# A fitted model's guesses (not first-principles results)

compound  space group  theory  enthalpy of formation [eV/atom]
RbGa5O8  Cm  ML-hybrid DFT (HSE06)  -1.9
Y3Au2In3  P-62m  ML-DFT (r2SCAN)  -0.8